ML estimates for materials that may not exist:

* SrReSe2O8 (No. 121): ML-r2SCAN modulus of rigidity (G) 20.6 GPa
* NaBaGdSi2O7 (P21/m): ML-r²SCAN+rVV10 modulus of rigidity (G) 42.7 GPa